1. LaSbY (P4/nmm, no. 129): ML-r2SCAN+rVV10 volume 31.2 Å³/atom
2. Bi2F2O4Sn (Pnma, no. 62): ML-r2SCAN shifted to the HSE06 gap predicted absorption onset relative to the band gap 0.474 eV
3. Cd3RuTm4 (P4/mmm, no. 123): ML-r2SCAN resistivity × MFP, worst axis 18.9 ×10⁻¹⁶ Ω m²
4. CaN10Si7 (Pc, no. 7), C_N defect, at the chemical potential limit most favorable to the defect: ML-r2SCAN with HSE06 band edges (remark: further charges may be stable) E_f(q = +2, EF = E_VBM) 0.19 eV
5. Al4La3Pt4 (Immm, no. 71): ML-r2SCAN single-crystal elastic constant C11 148 GPa
6. Ba2P6Pt (P-3m1, no. 164): ML-r2SCAN+rVV10 hyperbolic bandwidth 0.000 eV
7. Cl6HRb2Zn (C2/m, no. 12): ML-r2SCAN predicted SOC-corrected band gap 0.75 eV
8. ordered Cs0.5K0.5BCl4 (P-3, no. 147): ML-HSE06 predicted SOC-corrected band gap 7.32 eV
9. amorphous Si92B8 oxynitride with 17% N: ML-r2SCAN with HSE06's shift (remark: a learned potential made the glass; this method failed a lab check) index of refraction at 633 nm 1.551
10. cubic AlSb (111)B/hexagonal MoTe2 (0001) interface: ML-r2SCAN+rVV10 with HSE06 band edges CBM of AlSb relative to MoTe2 1.00 eV
11. AlHf4Ti3 (P63/mmc, no. 194): ML-PBEsol volume 18.6 Å³/atom
12. BaSr(SO4)2 (P-3m1): ML-HSE06 predicted minimum vertical band gap in the presence of SOC 7.00 eV
13. Sr2MnPt4P3 (P-4m2): ML-r2SCAN largest magnetic moment from the spin density integrated over an atomic sphere 3.93 Bohr magnetons
14. Pbam PbZrO3(100) on R-3m Bi2Te2Se(0001): ML-r2SCAN+rVV10 with HSE06 band edges CBM of PbZrO3 relative to Bi2Te2Se 3.09 eV
15. Sr2CuAg3Bi4 (P-4m2): ML-r2SCAN+rVV10 hyperbolic bandwidth 0.511 eV
16. ordered La3SnTe0.5Se1.5 (C2/m, no. 12): ML-r2SCAN+rVV10 single-crystal elastic constant C12 24 GPa
17. Be10Bi3LaS12Se4 (P-1, no. 2): ML-r2SCAN shifted to the HSE06 gap with spin–orbit coupling refractive index n (λ → ∞) 2.75
18. BiCa2O6P (R3, no. 146): ML-r2SCAN shifted to the HSE06 gap ordinary index no at 589 nm (E ⊥ c) 2.01
19. P63/mcm Ti5Si3(0001) on P6/mmm NbAu2(10-10), fit 3: ML-r2SCAN+rVV10 shortest nearest-neighbour distance across the interface 2.44 Å
20. C2H8RhBr (C2/m, no. 12): ML-r2SCAN+rVV10 shifted to the HSE06 gap refractive index n (λ → ∞) 1.86
21. GeO2Te3Y6 (C2/m, no. 12): ML-r2SCAN imaginary part of the interband dielectric function at 0.75 eV 12.8
22. CaSc4Ga5Ir2Pd (Pmma): ML-r2SCAN E-modulus 123 GPa
23. Er5Au4Al (P4/mmm): ML-r2SCAN electronic DOS g(EF) 0.506 per eV per atom
24. Ag3F5O (P-1, no. 2): ML-r2SCAN shifted to the HSE06 gap optical birefringence at 589 nm 1.63
25. Ca14Y2Mg8Mo14Ru (C2/c): ML-r2SCAN avg. Im ε_inter for λ from 800 to 2500 nm 40.4
26. Nb2NiSn (P4/mmm, no. 123): ML-r2SCAN density of electronic states at εF 0.77 per eV per atom
27. CaFeNiPd (R3m, no. 160): ML-r2SCAN hyperbolic bandwidth 0.000 eV
28. CoFeTi (P4/nmm, no. 129): ML-r2SCAN 633 nm reflectance 53.4 %
29. Ca3Ir3Mg4Ni3Si2 (P-62m, no. 189): ML-r2SCAN hyperbolic bandwidth 0.000 eV
30. Y4Ag3Pd (P4/mmm): ML-r2SCAN real dielectric function ε1(633 nm) -4.1
31. NiSr3 (P4/mmm, no. 123): ML-r2SCAN 550 nm reflectance 59.3 %
32. AgS8Sc5 (F-43m, no. 216), S_i defect, at the chemical potential limit most favorable to the defect: ML-r2SCAN with HSE06 band edges (remark: further charges may be stable) E_f(q = -1, EF = E_VBM) 3.32 eV